We used a machine-learned model to estimate what the named method would give for every value below; these are not calculations or measurements. Some random noise has been added.

If surrogate r2SCAN+rVV10 is used for the Ru(0001)/MoO2(010) (tugarinovite structure) boundary decorated with a sheet density of 1.1e15 H atoms per cm² (remark: this method has passed no lab check, and failed one on pairs that react), the resulting interfacial work of separation (both surfaces relaxed, impurity retained by the one that binds it more strongly) is 1.4 J/m2.
For the Tl(0001)/Al-ended AlB2(0001) (aluminium diboride structure) junction incorporating 1.4e14 atoms/cm² of O (remark: this method has passed no lab check, and failed one on pairs that react), the surrogate r2SCAN+rVV10 relaxed separation energy per unit area is about 1.1 J/m².
As for the Pb(111)/Hf-ended aluminium diboride-type HfB2(0001) boundary decorated with 1.0e15 atoms/cm² of P (remark: not checked against measurements), the work of separation after relaxation with surrogate r2SCAN comes out at about 0.4 J/m².
Evaluating the impurity-modified work of separation for a film of Ag(111) on baddeleyite-type HfO2(001) with 8.2 atoms/nm² of Cl at the interface (remark: this method failed a lab check: a work of adhesion's change between two substrates) with surrogate r2SCAN+rVV10 gives 0.4 J/m2.
According to surrogate r2SCAN+rVV10, the relaxed separation energy per unit area for the Ni(111)-on-tetragonal zirconia-type ZrO2(001) interface carrying Al at 0.67 monolayer coverage (remark: this method failed a lab check: a work of adhesion's change between two substrates) equals 1.8 J/m2.
Note on Tl(0001) deposited over 6.0e14 atoms/cm² of O on lithium metasilicate-type Li2SiO3(100) (remark: this method failed a lab check: a work of adhesion's change between two substrates): impurity-modified work of separation with surrogate r2SCAN+rVV10 is 0.55 J/m².
The short answer is that the surrogate r2SCAN interfacial work of separation for the Be(0001)/MgF2(101) (rutile structure) boundary decorated with S at 1/4 monolayer coverage (remark: not checked against measurements) is 0.07 J/m2.
Estimated relaxed interfacial work of separation for an interface holding B at a dose of 1.8e14 cm^-2 between Pt(111) and β-YF3-type YF3(010) (remark: this method failed a lab check: a work of adhesion's change between two substrates) (surrogate r2SCAN+rVV10): 0.57 J/m2.
This section concerns the Co(0001)/Pt-ended delafossite-type PtCoO2(0001) boundary decorated with Cl at an areal density of 10.4 nm^-2 (remark: not checked against measurements), whose relaxed work of separation (cost per unit area of detaching the film, with the impurity on the more favourable face) in surrogate r2SCAN is about 1.51 J/m².
With exchange and correlation described by surrogate r2SCAN, the relaxed separation work for Ir(111)/Ni2B(101) (CuAl2 structure) with 8.4 atoms/nm² of S between film and substrate (remark: not checked against measurements) is 1.41 J/m².
System: MoC(10-10) (tungsten carbide structure) coated with Pd(001), with an amount of O equivalent to 0.40 ML at the boundary (remark: this method has passed no lab check, and failed one on pairs that react); functional: surrogate r2SCAN+rVV10; relaxed interfacial work of separation: 2.4 J/m².
The predicted separation energy per unit area (after relaxation, impurity kept on the side that minimizes the energy) for La2SiO5(100) (X1 oxyorthosilicate structure) covered first with 7.6e14 atoms/cm² of F and then with Pb(111) (remark: not checked against measurements), using surrogate r2SCAN, is 0.97 J/m2.
For the TiAl(101)-on-Pd-ended PdCoO2(0001) (delafossite structure) interface carrying 2.9 atoms of H per square nanometre (remark: this method has passed no lab check, and failed one on pairs that react), the surrogate r2SCAN+rVV10 relaxed work of separation is 5.0 J/m2.
For aluminium diboride-type ScB2(10-11) covered first with 4.8e14 Mg atoms per square centimetre and then with Cu(001) (remark: not checked against measurements), surrogate r2SCAN gives the relaxed adhesion energy (work per area to split the interface, minimized over which surface keeps the impurity) as 2.6 J/m².
The entry for La(001) on B-ended aluminium diboride-type TiB2(0001) with N at an areal density of 9.5 nm^-2 between them (remark: this method has passed no lab check, and failed one on pairs that react) records the surrogate r2SCAN+rVV10 interfacial work of separation (both surfaces relaxed, impurity retained by the one that binds it more strongly) as about 1.6 J/m2.
With surrogate r2SCAN+rVV10, the relaxed separation energy per unit area for the Ir(001)/TiO2(100) (rutile structure) stack with an amount of B equivalent to 0.18 ML between the layers (remark: this method failed a lab check: a work of adhesion's change between two substrates) is 1.2 J/m².
The surrogate r2SCAN+rVV10 value of the work of separation after relaxation for the Cr(110)/LiCl(001) (rock salt structure) boundary decorated with a sheet density of 7.8e14 Zr atoms per cm² (remark: this method failed a lab check: a work of adhesion's change between two substrates) is 0.6 J/m².
